Approximate values from a learned model (not first-principles results).

Formula	Space group	System	Functional	Remark	Result
Sr4Mg	I4/mmm	-	ML-r2SCAN	-	formation energy 0.01 eV per atom
amorphous Ni64Ti19Zr17 oxide	-	-	ML-r2SCAN	a learned potential made the glass	static dielectric constant 18.1
Sc5Al2Ge2	Cmce	-	ML-r2SCAN	-	formation energy -0.64 eV per atom
molybdenum	Im-3m	dilute Au impurity	ML-r2SCAN	-	heat of solution from its element 1.25 eV
CaBeCd4Hg2O8	P-1	-	ML-r2SCAN	-	electronic permittivity by r2SCAN 4.99
Sc7Ni7Sn2Pt48	P-31m	-	ML-r2SCAN	-	estimated band gap 0.00 eV
Ho6In2C	C2/m	(001) surface	ML-r2SCAN	-	surface energy 1.12 J/m²
tantalum nitride (100) [Fm-3m] with a HfRu(100) [Pm-3m] overlayer	-	-	ML-r2SCAN+rVV10	this method failed a lab check	work of separation 4.27 J/m²
Na3Pr2YO6	C2/c	-	ML-r2SCAN	-	electronic permittivity by r2SCAN 3.53
CsKLi2PbO4	Pm	-	ML-B3LYP	-	static dielectric constant 10.3
CaScIO6	P-31c	(30-31) surface plane, from the bulk band edges	ML-HSE06	-	ionization energy 8.38 eV
CsTlSeO4	I-4	-	ML-r2SCAN+U+rVV10	-	shear modulus 7.6 GPa
cobalt disilicide (110)/1L-MoS2	-	-	ML-r2SCAN+rVV10	-	unrelaxed work of separation 0.66 J/m²
HgCdS (Hg fraction 0.0625)/AlAsP (P fraction 0.1875) heterojunction on In0.6875Ga0.3125P(001)	-	-	ML-HSE06 + spin-orbit coupling	this method failed a lab check	hole barrier from the first layer into the second -0.89 eV
Au4RuMo3	Pmmm	-	ML-r2SCAN	-	bulk modulus 205 GPa
K2ZrSnS4	P2/c	-	ML-r2SCAN+rVV10	-	formation energy -1.44 eV per atom
Cd on CdS(0001)	-	-	ML-r2SCAN	-	interface energy 0.27 J/m²
titanium ditelluride/1L-PtTe2	-	-	ML-r2SCAN+rVV10 with HSE06 band edges	this method failed a lab check	electron barrier 0.84 eV
Fe5Mn2	R-3m	(11-20) surface	ML-r2SCAN	-	adsorption energy of F by r2SCAN -1.48 eV
Sr6PdP	C2/m	-	ML-r2SCAN+rVV10	-	plasma frequency 1.95 eV
C34H32CoN6O6	P-1	-	ML-r2SCAN	-	mean lattice thermal conductivity with one isotope of each element at 300 K by the Boltzmann equation in r2SCAN 1.80 W/(m K)
Sn2Pt2Ir2CdIn	P4mm	(001) surface plane	ML-r2SCAN	-	surface energy 0.89 J/m²
monolayer SnSe on NiAl(110)	-	-	ML-r2SCAN+rVV10 with HSE06 band edges	this method failed a lab check	electron barrier 0.80 eV
PtS17O7	Pbam	-	ML-r2SCAN	-	mean lattice thermal conductivity with one isotope of each element at 300 K by the Boltzmann equation in r2SCAN 0.82 W/(m K)
YZrTa4Co4Mo	R3m	-	ML-r2SCAN	-	shear modulus 74 GPa
silver(111) bonded to zinc blende-type silicon carbide (110)	-	-	ML-r2SCAN+rVV10 with HSE06 band edges	-	electron barrier 0.56 eV
Ca3Zr8Zn12Si7Rh24	Pm	-	ML-r2SCAN	-	bulk modulus 165 GPa
CuHg2SiS4	I-4	P on Si's site	ML-r2SCAN with HSE06 band edges	further charges may be stable	transition level above valence band (+1/0) 1.10 eV
Li2ZrSb	P-43m	(210) surface plane	ML-r2SCAN	-	surface energy 0.75 J/m²
HfSiS/1L-MoSSe (S side down)	-	-	ML-r2SCAN+rVV10	-	unrelaxed work of separation 0.30 J/m²
LiCuZnGeS4	I-4	(110) surface	an ML model of the study of adsorption in HSE06 (starting from r2SCAN+rVV10's structures)	-	adsorption energy of S by HSE06 0.37 eV
two-layer TaO(OH)2 slab	-	-	ML-r2SCAN+rVV10	this method failed a lab check	work of separation 0.818 J/m²